Properties predicted by machine learning for possibly hypothetical materials:

orthorhombic SrPb$_2$PtSe$_6$ in Cmmm; ML-HSE; predicted band gap 0.00 eV
monoclinic Cs$_3$LaYBiS$_6$ in P2$_1$/c; ML-HSE; predicted band gap 3.07 eV